Surrogate-model predictions

Task: estimate the ML-HSE06 result for a complex of the Sn_Sc substitutional defect and the Ga_Sc substitutional defect at nearest-neighbour separation in bixbyite Sc2O3.
Answer: binding energy, neutral complex from neutral partners 0.11 eV

Q: What does surrogate HSE06 give for Br on Ge's site next to Sb on Ge's site in diamond-cubic Ge (remark: shallow levels aren't counted)?
A: The +1/0 level relative to the VBM is 0.57 eV.